{"compound": "amorphous Si41Y37Ni22 oxide", "method": "ML-r²SCAN", "remark": "a learned potential made the glass", "zero-frequency dielectric constant": 10.8}
{"compound": "amorphous Hf₂Lu₂O₇/4H-SiC", "method": "ML-r2SCAN with hybrid band edges", "remark": "a learned potential made the glass; this method failed a lab check", "conduction-band offset (insulator minus the semiconductor) [eV]": 0.56}
{"compound": "In₀.₀₆₂₅Ga₀.₉₃₇₅As₀.₇₅P₀.₂₅–In₀.₀₆₂₅Al₀.₉₃₇₅P heterointerface, pseudomorphic on InP(001)", "method": "ML-HSE06 with spin–orbit coupling", "remark": "this method failed a lab check", "conduction-band offset (second layer minus the first layer) [eV]": 0.02}
{"compound": "amorphous Sb₀.₃₅Se₀.₆₅", "method": "ML-r2SCAN+rVV10", "remark": "a learned potential made the glass", "elastic modulus [GPa]": 19.7}